Estimates, from a fitted model

# ML-estimated Debye temperature [K]; ML-estimated shear modulus G [GPa]
Sn3IrCe (I4mm) is 219, 37.9
Rh2Fe2Sm is 252, 43.2
InSc3Te3 is 238, 30.6
Ta2V1.49Si2.51 is 466, 129
CeB0.46PRu2C0.54 is 352, 84
Cu4MgY is 318, 42.3
Cs2Pd15Se15 is 179, 16.8
YNi2Ge is 324, 45.6